# Learned estimates of DFT results for possibly hypothetical materials (not simulated directly)

ML-r2SCAN meta-GGA run on Ba7Zn3In9Pt5 in P2 finished: Debye temperature = 169 K
ML-r²SCAN+rVV10 and r²SCAN run on Mg2ZrSe4 in P-1 finished: wavenumber ν̃ of the most intense IR line = 162 cm^-1
ML-r²SCAN+rVV10 with HSE06 band edges run on KNbO3 (010) [Amm2] on Ba3Nb2O8 (01-12) [R-3m] finished: conduction band lineup (KNbO3 measured from Ba3Nb2O8) = -3.08 eV
ML-r2SCAN meta-GGA run on AgCrSiS4 in Imma finished: separation between the lowest conduction band and the next one of the same spin = 0.09 eV
ML-r2SCAN meta-GGA run on Sr2Au4VAl3 in P-4m2 finished: dip reflectivity R_dip = 57.1 %
ML-r²SCAN shifted to the HSE06 gap run on RbLuBeSi2S6 in P-1 finished: absorption threshold for vertical transitions at α = 10 μm⁻¹ = 4.36 eV
ML-r²SCAN+rVV10 run on La2Cr2Si2C in I4/mmm finished: spin polarization ratio at the Fermi level = 8 %
ML-r2SCAN meta-GGA run on TbAgS2 in P4_12_12 finished: ab-plane hole mass = 1.04 m_0